Machine-learning estimates, not calculations

| compound | symmetry | system | functional | migration barrier [eV] |
|---|---|---|---|---|
| hexagonal SiC | P6$_3$mc, no. 186 | diffusion of interstitial W, 4H, q = +2 | ML-r2SCAN | 2.71 |